Machine-learning estimates, not calculations

Task: estimate the ML-r2SCAN+rVV10 result for Cmcm CrB (010) on a Pm3̄m SrTiO₃ (110) substrate (remark: this method failed a lab check: work of separation).
Answer: work of separation 1.87 J m-2

Task: estimate the ML-r2SCAN+rVV10 result for P3̄m1 La₂O₂S (0001) on a R3m InSe (0001) substrate.
Answer: work of separation 0.39 J m-2